crystal, symmetry, case, functional, remark, result
CuMnSbO₄, P2/m, -, ML-DFT-HSE06, -, ε(0) 10
1L WSSe (Se side down)/ZrSiS interface, -, -, ML-r2SCAN+rVV10 with HSE06 band edges, this method failed a lab check, n-type Schottky barrier 1.6 eV
Li–AlN(000-1) interface, -, -, ML-r2SCAN with HSE06 band edges, this method failed a lab check, n-type Schottky barrier 2.4 eV
K₄Au₂BiAs, Amm2, "Au vacancy (V_Au), growth conditions most conducive to defect formation", ML-r2SCAN+rVV10 with HSE06 band edges, further charges may be stable, formation energy with the Fermi level at midgap 0.7 eV
body-centered cubic columbium, -, zinc dissolved at low concentration, ML-DFT-r2SCAN, -, heat of solution with respect to the pure elemental solute -0.1 eV
YCd on amorphous ZrO2, -, -, ML-DFT-r2SCAN, a learned potential made the glass, unrelaxed work of adhesion 3.5 J/m^2
La₃U₂O₁₀, C2, -, ML-r2SCAN and HSE06, -, ion-clamped dielectric constant 4.7
Be(0001)–Al-terminated Ti₂AlC(0001) interface, -, -, ML-r2SCAN+rVV10, this method failed a lab check, work of separation (WoS) 2.7 J/m^2
β-Ga₂O₃/β-AlIn₀.₂₅Ga₀.₇₅O₃ heterostructure (substrate: β-Al₀.₇₅Lu₀.₂₅GaO₃(010)), -, -, an ML model of a dielectric-dependent hybrid + spin-orbit coupling, this method failed a lab check, electron barrier from β-Ga₂O₃ into β-AlIn₀.₂₅Ga₀.₇₅O₃ 0.6 eV
LaSi–H-terminated diamond(100) interface, -, -, ML-r2SCAN with HSE06 band edges, this method failed a lab check, n-type Schottky barrier 3.2 eV
Cr2V4S9, P-3c1, (0001) surface, ML-DFT-r2SCAN, -, surface energy σ 0.8 J/m^2
scandium dioxide (ScO₂), Pm, -, ML-r2SCAN+rVV10, -, modulus of rigidity 79 GPa
HoNbO4, C2/c, interstitial Nb, ML-DD-RSH-CAM, further charges may be stable; 4f levels left out, (-/0) charge transition level above the VBM 5.0 eV
Fm-3m Al(111) on P6₃/mmc InGaO₃(10-12), -, -, ML-r2SCAN+rVV10 with HSE06 band edges, this method failed a lab check, n-type Schottky barrier -0.4 eV
AgAuGe₂Cl₆ (100), Pa-3, -, ML-DFT-r2SCAN, -, ionisation energy 7.3 eV
GaPSb (Sb content 18.75%)/ZnS heterostructure (substrate: GaAs(110)), -, -, ML-HSE06 + spin-orbit coupling, this method failed a lab check, hole barrier from GaP₀.₈₁₂₅Sb₀.₁₈₇₅ into ZnS 1.4 eV
Dy₃Nb₂Zn₂Si₆Ru₆, P6/mmm, -, ML-DFT-r2SCAN, -, bulk modulus K 172 GPa
fcc metallic silver, -, phosphorus dissolved at low concentration, ML-DFT-r2SCAN, -, heat of solution with respect to the pure elemental solute 0.8 eV
K2SiTeO6, Imma, -, ML-DFT-r2SCAN, -, effective mass (holes) 2.8 m₀
Ba₈CdNi₇F₃₂, P1, at T = 300 K, ML-r2SCAN+U, -, lattice thermal conductivity κl in the absence of isotopic disorder 1.2 W/mK
MgAuF₅, P-1, -, ML-DFT-r2SCAN, -, predicted band gap 2.7 eV
Ca2PtSnO6, P21/c, Fe on Sn's site, ML-DFT-HSE06, further charges may be stable, (-/0) charge transition level above the VBM 0.6 eV
ZnAg2SnGe3O7, P1, -, ML-r2SCAN+rVV10, -, predicted band gap 1.3 eV
1L ZrSe₃/TaS₂ interface, -, -, ML-r2SCAN+rVV10, -, rigid work of separation 0.3 J/m^2
Cd₃Ti/HfO₂ gate stack, -, -, ML-DFT-r2SCAN, a learned potential made the glass, unrelaxed work of adhesion 1.6 J/m^2
K₀.₅Na₀.₅Nb₀.₅Sb₀.₅O₃/Sr₀.₅Ca₀.₅Hf₀.₂₅Sn₀.₇₅O₃ heterostructure (substrate: K₀.₅Ag₀.₅Ta₀.₂₅Sb₀.₇₅O₃(001)), -, -, an ML model of a dielectric-dependent hybrid + spin-orbit coupling, this method failed a lab check, electron barrier from K₀.₅Na₀.₅Nb₀.₅Sb₀.₅O₃ into Sr₀.₅Ca₀.₅Hf₀.₂₅Sn₀.₇₅O₃ 0.7 eV
CuGaAlF7, Cc, -, ML-DFT-r2SCAN, -, modulus of rigidity 27 GPa
"F-43m ScNiSb(100)/P-6c2 BaTiSi₃O₉(0001) interface, lattice match 2", -, -, ML-r2SCAN+rVV10 with HSE06 band edges, -, hole barrier from ScNiSb into BaTiSi₃O₉ 3.8 eV
a-Si₂₄.₇Ge₆.₃Sn₂.₃O₆₆.₇, -, -, ML-r2SCAN+rVV10, a learned potential made the glass, mass per unit volume 2.7 g cm⁻³
ω-hafnium metal, -, zinc dissolved at low concentration, ML-DFT-r2SCAN, -, heat of solution with respect to the pure elemental solute 0.1 eV
a-Ge₁₉.₃Si₉.₇Sn₄.₃O₆₆.₇, -, -, ML-DFT-r2SCAN, a learned potential made the glass, static relative permittivity 5.8
LiBeIBr2, P21/m, -, ML-DFT-HSE06, -, predicted band gap 5.6 eV